Surrogate-model predictions

I4/mmm In(101) on P63/mmc Ru(0001)
functional: surrogate r²SCAN+rVV10
W_sep: 3 J/m^2

cubic K2PdCl6(111) deposited on trigonal La2O2S(0001)
functional: surrogate r²SCAN+rVV10
W_sep: 0.72 J/m^2

L12 VRh3(100) deposited on tetragonal ZnGeP2(100)
functional: surrogate r²SCAN+rVV10
remark: this method failed a lab check: work of separation
W_sep: 3.18 J/m^2

monoclinic NdS2(100) deposited on SiC(100) (F-43m)
functional: surrogate r²SCAN+rVV10
W_sep: 2.22 J/m^2

cubic YSe(100) deposited on trigonal Ta2C(0001)
functional: surrogate r²SCAN+rVV10
W_sep: 2.05 J/m^2

cubic ScAs(100) deposited on orthorhombic Zn2SnO4(001) [spinel (100)]
functional: surrogate r²SCAN+rVV10
remark: this method failed a lab check: work of separation
W_sep: 1.48 J/m^2

P6/mmm MgB2(10-10) on Pnma PtSi(100)
functional: surrogate r²SCAN+rVV10
W_sep: 3.19 J/m^2

Fm-3m Ir(100) on Ibam SiS2(010)
functional: surrogate r²SCAN+rVV10
remark: this method failed a lab check: work of separation
W_sep: 2.4 J/m^2

inverse perovskite Ti3AlN(111) deposited on cubic Si(111)
functional: surrogate r²SCAN+rVV10
remark: this method failed a lab check: work of separation
W_sep: 3.33 J/m^2

cubic TiRu(111) deposited on bcc Cs(110)
functional: surrogate r²SCAN+rVV10
W_sep: 1.06 J/m^2

MAX-phase Ti2GaN(0001) deposited on orthorhombic FeAl6(100)
functional: surrogate r²SCAN+rVV10
W_sep: 3.72 J/m^2

cubic ZrRh3(100) deposited on cubic CsCl(110)
functional: surrogate r²SCAN+rVV10
remark: this method failed a lab check: work of separation
W_sep: 0.7 J/m^2

cubic PdCu3(110) deposited on cubic YH2(110)
functional: surrogate r²SCAN+rVV10
W_sep: 2.86 J/m^2

Fm-3m Th(111) on R-3m BaSiF6(11-20)
functional: surrogate r²SCAN+rVV10
remark: this method failed a lab check: work of separation
W_sep: 0.65 J/m^2

cubic SrTl(100) deposited on trigonal Pr2O2Se(01-11)
functional: surrogate r²SCAN+rVV10
remark: this method failed a lab check: work of separation
W_sep: 0.91 J/m^2

P63/mmc PtSb(10-11) on Fm-3m Ni(100)
functional: surrogate r²SCAN+rVV10
W_sep: 3.07 J/m^2